Crystal & Space group & Case & Functional & Remark & Result \\
\hline
Au(111) (Fm-3m)/SiB3(010) (Imma) interface & - & - & ML-r2SCAN+rVV10 & this method failed a lab check & work per unit area to separate the interface into two free surfaces 2.67 J m-2 \\
rhombohedral SnLaSbTe & R3m, rhombohedral & V_Sb & ML-r2SCAN+rVV10 with HSE06 band edges & further charges may be stable & donor level (1+/0) above Ev 0.11 eV \\
monoclinic SnZr2(HPO3)3 & P2_1/c, monoclinic & - & ML-r2SCAN+U and HSE06 & - & high-frequency dielectric constant ε∞ 3.59 \\
Si0.58Ta0.23B0.19O2.02 glass & - & - & ML-r2SCAN with HSE06's shift & a learned potential made the glass; this method failed a lab check & estimated Tauc optical gap 5.42 eV \\
Co2MnGa(100) (Fm-3m)/SrS(100) (Fm-3m) interface & - & - & ML-r2SCAN+rVV10 with HSE06 band edges & this method failed a lab check & Schottky barrier to the conduction band 0.62 eV \\
orthorhombic barium cadmium fluoride (BaCdF4) & Amm2, orthorhombic & - & ML-DFT (r2SCAN) & - & hole mass 4.7 m_e \\
monoclinic KSnPS4 & P2_1/c, monoclinic & F_S, under the most favorable growth conditions for the defect & ML-r2SCAN with HSE06 band edges & further charges may be stable & formation energy (EF = Eg/2) 0.85 eV \\
CoSi2(110) (Fm-3m)/BaTiO3(100) (P4mm) interface & - & - & ML-r2SCAN+rVV10 & this method failed a lab check & work per unit area to separate the interface into two free surfaces 1.46 J m-2 \\
Si0.61Al0.24B0.09Ti0.06O1.835 glass & - & - & ML-r2SCAN+rVV10 & a learned potential made the glass & density 2.39 g/cm³ \\
orthorhombic barium aluminum fluoride (Ba3AlF9) & Pnma, orthorhombic & V_F & ML-DD-RSH-CAM & further charges may be stable & acceptor level (0/1-) above Ev 9.34 eV \\
rhombohedral Lu3Mn3Fe3Si4Ru3 & R3m, rhombohedral & - & ML-DFT (r2SCAN) & - & estimated electronic band gap 0.00 eV \\
orthorhombic TiGa4Si3Se8O6 & Pnna, orthorhombic & - & ML-hybrid DFT (HSE06) & - & high-frequency dielectric constant ε∞ 4.37 \\
tetragonal lithium samarium molybdenum oxide (LiSmMo2O8) & I-4, tetragonal & - & ML-hybrid DFT (HSE06) & 4f levels left out & estimated electronic band gap 4.70 eV \\
orthorhombic sodium cadmium sulfide (Na2CdS2) & Ibam, orthorhombic & - & ML-DFT (r2SCAN) & - & formation energy per atom -1.08 eV atom⁻¹ \\
triclinic C11H9ClN2O4 & P-1, triclinic & migration of the chlorine vacancy, ion charge: 2, path: the easiest & ML-HSE06 on a learned potential's paths & - & migration energy 1.00 eV \\
orthorhombic BaCeAgTe2S & Cmcm, orthorhombic & - & ML-r2SCAN+rVV10 & - & formation energy per atom -1.66 eV atom⁻¹ \\